# Properties predicted by machine learning

monoclinic Cu1 Mg5 O6 (C2/m); ML-r2SCAN; bulk elastic modulus 167 GPa
amorphous Y39Hf38La23 oxynitride with 50% N; ML-r2SCAN+rVV10 (remark: a learned potential made the glass); Young's modulus (Y) 106 GPa